Calculated results with some random noise added

Compound	Symmetry	System	Functional	Remark	Result
Si2N2O	Cmc21	F on O's site next to a vacancy of Si	approximate HSE06	the host may rearrange around F_O–v_Si(0)	(0/-) acceptor level above the valence band 2.69 eV
alpha-Al2O3	R-3c	N on O's site next to Y on Al's site	approximate HSE06	N_O–Y_Al(+4) may not be converged; the host may rearrange around N_O–Y_Al(+3); the host may rearrange around N_O–Y_Al(+4)	(4+/3+) transition level above the valence band 0.43 eV
4H-SiC	P63mc	Ti on Si's site next to interstitial F	approximate HSE06	-	(+/-) transition level above the valence band 1.15 eV
beta-Ga2O3	-	substitutional Li on the Ga site	approximate HSE06	-	(0/-) acceptor level above the valence band 1.24 eV
rhombohedral LaAlO3	-	N–Mg defect pair (N_O–Mg_Al)	approximate HSE06	-	(-/2-) double acceptor level above the valence band 2.42 eV
monoclinic InGaZnO4	P2/m, #10	vacancy–Al defect pair (V_In–Al_Zn), an ordered alloy	approximate HSE06	Al_Zn–v_In can rearrange into a lower defect	(-/2-) double acceptor level above the valence band 1.39 eV
alpha-quartz GeO2	P3121	Mg on Ge's site	approximate HSE06	the host may rearrange around Mg_Ge(+1); the host may rearrange around Mg_Ge(+2)	(2+/+) double donor level above the valence band 0.83 eV
MgO	Fm-3m	Ti on Mg's site next to a vacancy of Mg	approximate HSE06	-	(2+/+) double donor level above the valence band 0.41 eV
monoclinic ZrO2	P21/c, #14	N–Ge defect pair (N_O–Ge_Zr)	approximate HSE06	-	(4+/3+) transition level above the valence band 1.2 eV
diamond cubic Si	Fd-3m	N on Si's site next to interstitial Ni	approximate HSE06	the host may rearrange around N_Si–Ni_i(0)	(+/0) donor level above the valence band -0.07 eV
ZB GaAs	-	vacancy–vacancy defect pair (V_Ga–V_As)	approximate HSE06	-	(+/0) donor level above the valence band -0.06 eV
hexagonal La2O3	P-3m1	Ge on La's site next to a vacancy of O	approximate HSE06	-	(-/3-) transition level above the valence band 4.46 eV
wurtzite GaN	-	F–Li defect pair (F_i–Li_Ga)	approximate HSE06	Li_Ga–F_i can rearrange into a lower defect	(-/2-) double acceptor level above the valence band 2.27 eV
quartz (SiO2)	P3221, #154	Hf–Al defect pair (Hf_Si–Al_Si)	approximate HSE06	-	(0/-) acceptor level above the valence band 1.68 eV
β-Si3N4	P63/m	O on N's site next to interstitial O	approximate HSE06	-	(0/-) acceptor level above the valence band 1.32 eV
cubic C	Fd-3m, #227	Sn–Si defect pair (Sn_C–Si_C)	approximate HSE06	Si_C–Sn_C(-2) may not be converged	(0/2-) transition level above the valence band 4.79 eV